# Predictions of a model fitted to DFT for real and hypothetical materials (not calculations)

According to ML-HSE, orthorhombic ordered ZnSe0.8S0.2 [Pmm2] has an estimated VBM–CBM gap of 2.51 eV. According to ML-HSE, trigonal Be6Ti3Hf4B4N8 [P-3m1] has an estimated VBM–CBM gap of 0.00 eV. According to ML-HSE, CeYTe3 [Cmcm] has an estimated VBM–CBM gap of 0.62 eV. At the ML-HSE level, monoclinic SnVAl3NaO8 [P21] shows an estimated VBM–CBM gap of 1.61 eV. At the ML-HSE level, tetragonal Ca4Cs2SiAs2 [I4/mmm] shows an estimated VBM–CBM gap of 1.16 eV. At the ML-HSE level, hexagonal Bi2Ra4Te3CO5 [P-6m2] shows an estimated VBM–CBM gap of 1.13 eV. According to ML-HSE, monoclinic Ga15ZrAs8P8 [C2] has an estimated VBM–CBM gap of 0.58 eV. At the ML-HSE level, monoclinic WBr2Cl2 [C2/m] shows an estimated VBM–CBM gap of 1.06 eV. At the ML-DD-r²SCANH with spin-orbit coupling level, orthorhombic K2TePSe [Cmc21] shows an estimated VBM–CBM gap of 1.89 eV. At the ML-HSE level, monoclinic ScAg2NiO6 [C2/c] shows an estimated VBM–CBM gap of 1.32 eV. According to ML-HSE, tetragonal Au7Pb5GaIn4Mg [P4/mmm] has an estimated VBM–CBM gap of 0.00 eV. At the ML-HSE level, C10H6B2N4F4 [C2/m] shows an estimated VBM–CBM gap of 4.05 eV. At the ML-HSE level, monoclinic BiLaP2O8 [Pc] shows an estimated VBM–CBM gap of 5.53 eV. At the ML-HSE level, tetragonal ZnPr2BaO5 [I4/mcm] (remark: 4f levels left out) shows an estimated VBM–CBM gap of 4.62 eV. According to ML-HSE, monoclinic Co5Mo2Hf3Li3Ge5 [C2] has an estimated VBM–CBM gap of 1.36 eV. At the ML-HSE level, rhombohedral ScY3Te6 [R-3] shows an estimated VBM–CBM gap of 1.77 eV. At the ML-HSE level, NaIn(SeS4)2 [C2/m] shows an estimated VBM–CBM gap of 2.10 eV. According to ML-DD-r²SCANH with spin-orbit coupling, tetragonal Ga2AuAsS2 [I-4m2] has an estimated VBM–CBM gap of 0.83 eV. According to ML-HSE06 with spin-orbit coupling, cubic TeO3 [Im-3] has an estimated VBM–CBM gap of 2.72 eV. At the ML-HSE level, Li2TiS3 [P-1] shows an estimated VBM–CBM gap of 1.64 eV. At the ML-HSE level, rhombohedral CrH3F6 [R-3] shows an estimated VBM–CBM gap of 6.06 eV. According to ML-HSE, tetragonal Cr2W3V [P4/mmm] has an estimated VBM–CBM gap of 0.00 eV. At the ML-HSE level, tetragonal Cu2VMgCaSbSe5 [P4/nmm] shows an estimated VBM–CBM gap of 0.00 eV. At the ML-DD-r²SCANH with spin-orbit coupling level, monoclinic BeHg2Se3 [Cc] shows an estimated VBM–CBM gap of 1.09 eV.